Predictions of a model fitted to DFT for known or invented materials (not calculations):

We ran ML-DFT (r2SCAN) on the (010) surface of Na7Sb7TeS16 (Cm) and found that its γ_surf is 0.3 J m⁻².
When a Ru₃Pt gate on a-ZrO₂ is calculated with ML-DFT (r2SCAN) (remark: a learned potential made the glass), the unrelaxed work of adhesion is 2.0 J m⁻².